Calculated results with some random noise added

[approximate HSE06] baddeleyite-type hafnium oxide, V_O-Sc_Hf: ε(1−/2−) − E_v = 5.64 eV